Machine-learning estimates.

Compound; Space group; System; Method; Remark; Result
V2Co2As9; Imm2; (100) surface; ML-DFT (r2SCAN); -; work function φ 4.9 eV
BaCO3(101) (Pnma) on top of InP(110) (F-43m); -; -; ML-r2SCAN+rVV10 with HSE06 band edges; -; valence band offset Ev(BaCO3) − Ev(InP) -2.4 eV
C10H9CuN3O6PCa; P-1; -; ML-hybrid DFT (HSE06); -; predicted band gap 3.4 eV
film of Xe(100) (Fm-3m) on BaSi2O5(100) (Pnma); -; -; ML-r2SCAN+rVV10; this method failed a lab check; interfacial work of separation 0.1 J/m²
FeAuO2; P41212; -; ML-r2SCAN+U; -; average linear thermal expansivity at T = 300 K 3 10⁻⁶/K
AlAs0.8125Sb0.1875/GaAs0.9375P0.0625 on GaP0.625Sb0.375(110); -; -; ML-HSE06 with spin–orbit coupling; this method failed a lab check; conduction band offset Ec(GaAs0.9375P0.0625) − Ec(AlAs0.8125Sb0.1875) -0.1 eV
Ti5Si3S; P63/mcm; -; ML-DFT (r2SCAN); without LO-TO splitting; top zone-centre optical mode 495 cm-1
Rh3Sb–amorphous Al2O3 interface; -; -; ML-DFT (r2SCAN); a learned potential made the glass; unrelaxed W_sep 0.6 J/m²
NbRbCsOF5; Pbcn; -; ML-hybrid DFT (HSE06); -; predicted band gap 6.6 eV
BeCdSbPb; R-3m; -; ML-DFT (r2SCAN); -; bulk modulus B0 45 GPa
La3Zn2GaSi2Rh3; R3m; -; ML-r2SCAN+rVV10; -; bulk modulus B0 100 GPa
K0.5Na0.5TaO3/Ba0.5Ca0.5ZrO3, pseudomorphic on CaZrO3(001); -; -; an ML model of a dielectric-dependent hybrid with spin–orbit coupling; this method failed a lab check; valence band offset Ev(K0.5Na0.5TaO3) − Ev(Ba0.5Ca0.5ZrO3) 0.3 eV